| compound | theory | remark | work of separation W_sep [J/m^2] |
|---|---|---|---|
| Ni(111) on Mg-ended KMgF3(001) (cubic perovskite structure) | ML-r2SCAN+rVV10 | this method failed a lab check | 0.59 |
| interface between Ir(001) and Li2SiO3(100) | ML-r2SCAN+rVV10 | this method failed a lab check | 0.75 |
| interface between CuPd(110) and WSi2(001) | ML-r2SCAN+rVV10 | this method failed a lab check | 3.95 |
| interface between Ga(010) and Ti2N(101) | ML-r2SCAN+rVV10 | this method failed a lab check | 2.63 |
| interface between Pb(001) and ZrSi(111) | ML-r2SCAN+rVV10 | this method failed a lab check | 1.30 |
| W(110) on Sc2Si2O7(110) (thortveitite structure) | ML-r2SCAN+rVV10 | this method failed a lab check | 1.36 |
| interface between V(110) and graphite-type C(0001) | ML-r2SCAN+rVV10 | this method failed a lab check | 1.69 |
| interface between Zn(0001) and MoO2(−101) | ML-r2SCAN+rVV10 | this method failed a lab check | 0.62 |
| interface between Os(0001) and YF3(001) | ML-r2SCAN+rVV10 | this method failed a lab check | 0.75 |
| interface between Rh(111) and NaCl(001) | ML-r2SCAN+rVV10 | this method failed a lab check | 0.54 |
| interface between Cr(110) and α-silicon nitride-type Si3N4(0001) | ML-r2SCAN+rVV10 | this method failed a lab check | 3.05 |
| Zn(0001) on Sc2Si2O7(111) (thortveitite structure) | ML-r2SCAN+rVV10 | this method failed a lab check | 0.49 |
| interface between Ti(0001) and Si-terminated Mo5Si3(110) | ML-r2SCAN+rVV10 | this method failed a lab check | 4.50 |
| Ba(110) on Pt2Si(101) (ThH2 structure) | ML-r2SCAN+rVV10 | this method failed a lab check | 2.38 |
| interface between Tl(0001) and RuSi(110) | ML-r2SCAN+rVV10 | this method failed a lab check | 1.44 |
| interface between Ca(001) and O-terminated PdCoO2(0001) | ML-r2SCAN+rVV10 | this method failed a lab check | 4.17 |
| interface between Ga(010) and B-terminated Ta2B(001) | ML-r2SCAN+rVV10 | this method failed a lab check | 2.84 |
| interface between Tl(0001) and LiF(001) | ML-r2SCAN+rVV10 | this method failed a lab check | 0.26 |
| Pt(111) on YTaO4(010) (M′-fergusonite structure) | ML-r2SCAN+rVV10 | this method failed a lab check | 0.74 |
| interface between Mg(0001) and VN(001) | ML-r2SCAN+rVV10 | this method failed a lab check | 1.27 |
| interface between CuAu(101) and Ta2C(01−12) | ML-r2SCAN+rVV10 | this method failed a lab check | 3.38 |
| interface between Rh(001) and HfN(001) | ML-r2SCAN+rVV10 | this method failed a lab check | 4.54 |
| interface between CuAu(101) and TiSi-terminated Ti5Si3(0001) | ML-r2SCAN+rVV10 | this method failed a lab check | 2.92 |
| Sc(0001) on TaC(001) (rock salt structure) | ML-r2SCAN+rVV10 | this method failed a lab check | 3.35 |